Machine-learning estimates, not calculations

Compound & Symmetry & System & Functional & Result \\
\hline
α-quartz germanium dioxide & - & S$_{\mathrm{O}}$-C$_{\mathrm{i}}$ & surrogate HSE06 & binding energy (positive if they attract) (S_O(0) + C_i(0) → S_O–C_i(0)) 0.82 eV \\
baddeleyite (zirconia) & - & Al$_{\mathrm{Zr}}$-B$_{\mathrm{Zr}}$ & ML-estimated HSE06 & binding energy (positive if they attract) (Al_Zr(0) + B_Zr(+1) → Al_Zr–B_Zr(+1)) 1.44 eV \\
zinc-blende silicon carbide & - & N$_{\mathrm{C}}$-Li$_{\mathrm{i}}$ & ML-estimated HSE06 & binding energy (positive if they attract) (N_C(+1) + Li_i(+1) → N_C–Li_i(+2)) -0.56 eV \\
zinc-blende indium phosphide & F$\bar{4}$3m & Fe$_{\mathrm{In}}$-Ga$_{\mathrm{P}}$ & estimated HSE06 & binding energy (positive if they attract) (Fermi level at the conduction band's bottom) -0.08 eV \\
α-alumina & R$\bar{3}$c & Ge$_{\mathrm{Al}}$-Li$_{\mathrm{Al}}$ & estimated HSE06 & binding energy (positive if they attract) (between neutral defects) 5.53 eV \\
monoclinic hafnium oxide & P2$_{1}$/c & In$_{\mathrm{Hf}}$-Te$_{\mathrm{O}}$ & estimated HSE06 & binding energy (positive if they attract) (In_Hf(+1) + Te_O(+6) → In_Hf–Te_O(+7)) 2.04 eV \\
zircon-type hafnium silicate & - & K$_{\mathrm{Hf}}$-O$_{\mathrm{i}}$ & ML-predicted HSE06 & binding energy (positive if they attract) (K_Hf(-1) + O_i(+1) → K_Hf–O_i(0)) 2.13 eV \\
diamond-cubic germanium & Fd$\bar{3}$m & Sn$_{\mathrm{Ge}}$-Cr$_{\mathrm{i}}$ & ML-predicted HSE06 & binding energy (positive if they attract) (Sn_Ge(0) + Cr_i(+1) → Sn_Ge–Cr_i(+1)) 0.08 eV \\
C & Fd-3m & As on C's site next to interstitial Co & ML-estimated HSE06 & binding energy (positive if they attract) (Fermi level at the conduction band's bottom) 2.17 eV \\
α-gallium nitride & - & P$_{\mathrm{N}}$-Ti$_{\mathrm{Ga}}$ & ML-HSE06 & binding energy (positive if they attract) (Fermi level at the conduction band's bottom) 0.19 eV \\
h-boron nitride & P6$_{3}$/mmc & Ba$_{\mathrm{B}}$-W$_{\mathrm{B}}$ & surrogate HSE06 & binding energy (positive if they attract) (Ba_B(+1) + W_B(+2) → Ba_B–W_B(+3)) 0.54 eV \\
beta-gallium oxide & - & Ba$_{\mathrm{Ga}}$-Ti$_{\mathrm{Ga}}$ & estimated HSE06 & binding energy (positive if they attract) (Ba_Ga(+1) + Ti_Ga(+1) → Ba_Ga–Ti_Ga(+2)) 0.12 eV \\